# Neural-network predictions for known or invented materials

When amorphous Si51Sr41Ta8 oxide is calculated with an ML model of a learned potential, the density is 3.81 g/cm³.
When amorphous Ga-S-Sb (18 at.% S and 8 at.% Sb, balance Ga) is calculated with ML-r2SCAN+D3 (remark: a learned potential made the glass), the predicted gap without tail states is 1.59 eV.
When ThSn7O40S8 in P-1 is calculated with ML-r2SCANh, the predicted band gap is 4.54 eV.
We ran ML-DFT (r2SCAN) on crystalline CrTa on amorphous HfSiO4 (remark: a learned potential made the glass; this method failed a lab check) and found that its effective work function is 4.15 eV.
When Sr2GeSe4(010) with a Nb(110) overlayer is calculated with ML-r2SCAN+rVV10 (remark: this method failed a lab check), the work of separation is 1.93 J/m².
We ran ML-DFT (r2SCAN) on AlThBa in R-3m and found that its plasma frequency is 2.06 eV.
We ran ML-DFT (r2SCAN) on one iridium and one molybdenum atom with their lattice sites swapped in Ir3Mo in Pm-3m (charge: 0) and found that its energy to exchange two nearby atoms is 1.52 eV.
When CoCuF5 in C2/c is calculated with ML-r2SCAN+U and HSE06, the static dielectric constant is 6.7.
We ran ML-RPBE on the (103) facet of Pt4Y2GeP3 in P4mm and found that its adsorption energy of CH3 by RPBE is 0.73 eV.
We ran ML-r2SCAN+rVV10 on the (11-20) facet of In5Au2 in P63/mmc and found that its surface energy is 0.71 J/m2.
We ran ML-r2SCAN+rVV10 on cubic GaN(100) with a CoSi2(110) overlayer (remark: this method failed a lab check) and found that its work of separation is 3.79 J/m².
When AmCs2Cl6 in I4/mmm is calculated with ML-hybrid DFT (HSE06), the predicted band gap is 1.74 eV.
When MoZn3O6 in I-42m is calculated with ML-r2SCAN+rVV10, the predicted band gap is 2.32 eV.
When MnTi4Ta2P4O24 in Cm is calculated with ML-hybrid DFT (HSE06), the predicted band gap is 2.98 eV.
We ran ML-DFT (r2SCAN) on spinel CdDy2S4 and found that its static dielectric constant is 13.4.
We ran ML-r2SCAN+U on KVHCr2O7 in P21/m and found that its hole mass is 8.4 m_e.
We ran ML-hybrid DFT (HSE06) on Au2Zr3Sn2 in P63/mmc and found that its predicted band gap is 0.00 eV.
When the (103) facet of WHfN2 in Pnma is calculated with ML-DFT (r2SCAN), the work function is 3.86 eV.
When monoclinic sodium hexafluoroaluminate is calculated with ML-GW (G₀W₀@r2SCAN), the predicted band gap is 11.26 eV.
When P63/mmc Zr(10-10) on P42/mnm GeO2(100) is calculated with ML-r2SCAN+rVV10 with HSE06 band edges (remark: this method failed a lab check), the electron barrier is -0.20 eV.
When YSc5Ni2Pd4 in P-1 is calculated with ML-DFT (r2SCAN), the plasma frequency is 3.13 eV.
When a S substitutional on Sb in potassium antimonide in Fm-3m is calculated with ML-hybrid DFT (HSE06) (remark: further charges may be stable), the transition level above valence band (+1/0) is 1.47 eV.
We ran ML-DFT (r2SCAN) on Ga13Ru2 in P-1 and found that its shear modulus is 42.2 GPa.
When crystalline TaSb on amorphous HfSiO4 is calculated with ML-DFT (r2SCAN) (remark: a learned potential made the glass), the unrelaxed work of separation is 0.31 J/m².